ML-r2SCAN+rVV10 with HSE06 band edges gives a S monovacancy in rhombohedral InSiS (space group R-3m) (at the allowed chemical potentials that minimize its formation energy) (remark: further charges may be stable) a formation energy with Fermi level at valence band top (charge +1) of 1.34 eV.
ML-r2SCAN gives monoclinic SrHfGeO5 (space group C2/c) a volume of 14.0 Å³/atom.
ML-r2SCAN+rVV10 predicts that Fm-3m Ag(100) on Fm-3m ScSe(100) has a contact potential of 1.24 eV.
ML-r2SCANh, of the electrons alone, at long wavelengths gives triclinic SrLaYO4 (space group P1) a birefringence of 0.024.
ML-r2SCAN predicts that BaLa7In4 (space group P4/mbm) has an interband ε2 (1.25 eV) of 33.1.
ML-r2SCAN shifted to the HSE06 gap gives orthorhombic Sr6Y5BiO15 (space group Cccm) a refractive index at 589 nm (along c) of 2.01.
ML-r2SCAN shifted to the HSE06 gap gives triclinic Mg2Sc2Ag2Se3S3 (space group P-1) an efficiency of an ideal solar cell 0.5 μm thick by direct absorption of 8.8 %.
ML-r2SCAN+U predicts that tetragonal erbium vanadate (ErVO4) (space group I4_122) has a vibrational free energy (298 K) of 43 meV/atom.
ML-r2SCAN gives monoclinic Ca2Ru3Ti (space group Cm) an absorption of a small sphere in water (400 to 700 nm) of 12.1 μm²/μm³.
ML-r2SCAN gives orthorhombic HoFe2SiC (space group Cmcm) a mean sound speed of 3.65 km/s.
ML-r2SCAN gives rhombohedral Sr6Pt5S15 (space group R32) a longitudinal sound speed of 3.73 km/s.
ML-r2SCAN shifted to the HSE06 gap gives monoclinic Ho3NS3 (space group C2/c) an onset of direct absorption at 1 per μm of 3.17 eV.